{"formula": "MgAl3SnAs5", "sg": "C2221, no. 20", "case": "(101) surface plane", "xc": "ML-r²SCAN", "ionization potential [eV]": 5.43}
{"formula": "copper(I) chromite (CuCrO2)", "sg": "P63/mmc, no. 194", "case": "(10-10) surface plane", "xc": "ML-r2SCAN+U", "ionization potential [eV]": 5.09}
{"formula": "LiNbWO6", "sg": "Pbcn, no. 60", "case": "(010) surface plane", "xc": "ML-r²SCAN", "ionization potential [eV]": 8.06}
{"formula": "BaMgS2", "sg": "Pnma", "case": "(001) surface", "xc": "ML-r²SCAN", "ionization potential [eV]": 5.79}
{"formula": "K3SbTeSe3", "sg": "R3m, no. 160", "case": "(11-20) surface plane", "xc": "ML-r2SCAN+rVV10", "ionization potential [eV]": 3.95}
{"formula": "ThTaN3", "sg": "R3m", "case": "(12-32) surface", "xc": "ML-GGA-PBEsol", "ionization potential [eV]": 4.39}
{"formula": "TaAsO5", "sg": "Ama2, no. 40", "case": "(110) surface plane", "xc": "ML-r²SCAN", "ionization potential [eV]": 8.78}
{"formula": "Rb3In2AlSe6", "sg": "I4/mcm, no. 140", "case": "(110) surface plane", "xc": "ML-r2SCAN+rVV10", "ionization potential [eV]": 3.54}
{"formula": "MgPtTeO6", "sg": "P42nm, no. 102", "case": "(100) surface plane", "xc": "ML-r²SCAN", "ionization potential [eV]": 7.38}
{"formula": "TiSnO3", "sg": "I4/m, no. 87", "case": "(101) surface plane", "xc": "ML-r²SCAN", "ionization potential [eV]": 5.55}
{"formula": "Mg3SnTe4", "sg": "R-3m, no. 166", "case": "(0001) surface plane", "xc": "ML-r²SCAN", "ionization potential [eV]": 4.30}
{"formula": "Mg3Sc2O6", "sg": "Cmce, no. 64", "case": "(111) surface plane", "xc": "ML-r²SCAN", "ionization potential [eV]": 5.70}
{"formula": "Cu2HfO3", "sg": "C2", "case": "(51-1) surface", "xc": "ML-GGA-PBEsol", "ionization potential [eV]": 4.83}
{"formula": "Tl2PbBiIn3S8", "sg": "C2/m, no. 12", "case": "(601) surface plane", "xc": "ML-r²SCAN", "ionization potential [eV]": 5.20}
{"formula": "K3Na3SrZn7Si3Se17", "sg": "P4/nbm, no. 125", "case": "(100) surface plane", "xc": "ML-r²SCAN", "ionization potential [eV]": 5.51}
{"formula": "famatinite In0.25Ga0.75As", "case": "(104) surface plane", "xc": "ML-r2SCAN+rVV10", "ionization potential [eV]": 5.15}